Approximate values: calculated results with some random noise added.

Property: metastable E_CBM - E(1+/0); system: a nearest-neighbor Hf(Si)–O(N) pair in β-silicon nitride (P6₃/m, #176); approximate hybrid DFT (HSE06) value: about 1.68 eV.
In the case of Cl on Se's site next to a vacancy of Se in zinc-blende ZnSe (F-43m) (remark: the host may rearrange around Cl_Se–v_Se(+1)), the metastable E_CBM - E(2+/1+) from approximate hybrid DFT (HSE06) is about 2.3 eV.
[approximate hybrid DFT (HSE06)] The metastable E_CBM - E(2+/1+) for a nearest-neighbor B(Mg)–B(Mg) pair in MgO (magnesium oxide) is about 1.98 eV.
The approximate hybrid DFT (HSE06) metastable E_CBM - E(1−/2−) for a nearest-neighbor F(O)–Zn(Al) pair in corundum (alumina) is 1.47 eV.
System: C on P's site next to a vacancy of In in zinc-blende InP (F-43m) (remark: C_P–v_In(+1) can rearrange into a lower defect; C_P–v_In can rearrange into a lower defect); functional: approximate hybrid DFT (HSE06); metastable E_CBM - E(2+/1+): about 0.80 eV.
Going by approximate hybrid DFT (HSE06), the metastable E_CBM - E(3+/2+) for a nearest-neighbor La(Zr)–N(O) pair in zircon-type ZrSiO₄ (remark: La_Zr–N_O(+3) may not be converged; the host may rearrange around La_Zr–N_O(+3)) should be about 4.84 eV.
For N(O) in orthorhombic HfO₂ (hafnium oxide) (Pca2₁, #29) (remark: the host may rearrange around N_O(+7); N_O(+7) may not be converged), approximate hybrid DFT (HSE06) gives the metastable E_CBM - E(7+/6+) as about 4.27 eV.
Approximate hybrid DFT (HSE06) metastable E_CBM - E(0/1−) for a nearest-neighbor Cd(Ga)–Vac(Ga) pair in GaP (gallium phosphide) (remark: Cd_Ga–v_Ga(0) can rearrange into a lower defect; the host may rearrange around Cd_Ga–v_Ga(0); Cd_Ga–v_Ga can rearrange into a lower defect): 0.94 eV.
If you need the metastable E_CBM - E(3+/2+) for a nearest-neighbor Mg(Zn)–N(O) pair in ZnO (zinc oxide) (remark: the host may rearrange around Mg_Zn–N_O(+3)), approximate hybrid DFT (HSE06) gives about 1.41 eV.
Modelling Ga on Al's site next to interstitial H in θ-Al2O3 (C2/m) with approximate hybrid DFT (HSE06), one finds that the metastable E_CBM - E(0/1−) is about 3.35 eV.
For the metastable E_CBM - E(1−/2−) of a nearest-neighbor Li(Ga)–S(O) pair in monoclinic gallium oxide, approximate hybrid DFT (HSE06) yields about 1.7 eV.
Approximate hybrid DFT (HSE06) | a nearest-neighbor C(P)–Vac(In) pair in InP (indium phosphide) (remark: C_P–v_In can rearrange into a lower defect) | metastable E_CBM - E(2−/3−) | about 0.86 eV
In approximate hybrid DFT (HSE06), the metastable E_CBM - E(2−/3−) associated with a nearest-neighbor Mg(Si)–O(N) pair in beta-silicon nitride (P6₃/m, #176) (remark: the host may rearrange around Mg_Si–O_N(-3)) is 0.79 eV.
Based on approximate hybrid DFT (HSE06), the metastable E_CBM - E(1+/0) for a nearest-neighbor Te(P)–Vac(P) pair in GaP (gallium phosphide) (remark: Te_P–v_P can rearrange into a lower defect) is estimated at 0.9 eV.
